Surrogate-model predictions

monoclinic HfO2 [P21/c], interstitial Cu next to interstitial O by ML-predicted DFT-HSE06 → binding energy E_b for (Cu_{i}-O_{i})^{3+} formed from Cu_{i}^{2+} + O_{i}^{+} (> 0 is attractive) -0.01 eV